Estimates for ideal, clean interfaces

With estimated r2SCAN+rVV10, we obtain for copper niobium sulfide (100)/strontium tungstate (001) a work of separation of 0.74 J/m². With estimated r2SCAN+rVV10, we obtain for Ta3B2(100)/Ti3B4(001) a work of separation of 4.46 J/m². Calculations on Fm-3m ErAs(100) on Fm-3m ErSb(100) with estimated r2SCAN+rVV10 yield a work of separation of 0.92 J/m². With estimated r2SCAN+rVV10, we obtain for scandium digermanide (010)/CsAgO(110) (remark: this method failed a lab check: work of separation) a work of separation of 1.17 J/m². Calculations on Pm-3m FeNi3(111) on P63/mmc MoSe2(0001) with estimated r2SCAN+rVV10 (remark: this method failed a lab check: work of separation) yield a work of separation of 1.3 J/m². With estimated r2SCAN+rVV10, we obtain for dirhodium phosphide (110)/silver subfluoride (10-10) a work of separation of 1.69 J/m². With estimated r2SCAN+rVV10, we obtain for Zr2Se(010)/Nb3Te(111) a work of separation of 3.18 J/m². Calculations on YPd3(111)/platinum(110) with estimated r2SCAN+rVV10 yield a work of separation of 3.71 J/m². Calculations on P21/c TaON(11-1) on P-4m2 CdZnTe2(100) [zincblende (110)] with estimated r2SCAN+rVV10 yield a work of separation of 0.42 J/m². With estimated r2SCAN+rVV10, we obtain for indium niobate (010)/beryllium sulfide (110) a work of separation of 0.91 J/m². Calculations on niobium arsenide (101)/TmAu(110) with estimated r2SCAN+rVV10 yield a work of separation of 2.66 J/m². Calculations on MgPd(100)/hexagonal cadmium sulfide (11-20) with estimated r2SCAN+rVV10 (remark: this method failed a lab check: work of separation) yield a work of separation of 1.36 J/m². With estimated r2SCAN+rVV10, we obtain for zirconium trialuminide (001)/tin(100) a work of separation of 1.78 J/m². Calculations on NbPd3(101)/tetragonal molybdenum dioxide (100) with estimated r2SCAN+rVV10 yield a work of separation of 2.98 J/m². With estimated r2SCAN+rVV10, we obtain for titanium(0001)/dimolybdenum carbide (010) a work of separation of 5.32 J/m². Calculations on manganese antimonide (10-10)/iridium monosilicide (101) with estimated r2SCAN+rVV10 yield a work of separation of 1.97 J/m².